Compound; Space group; Functional; Plasma frequency ω_p [eV]
RhSi2Tm; Cmcm, #63; ML-DFT (r2SCAN); 5.23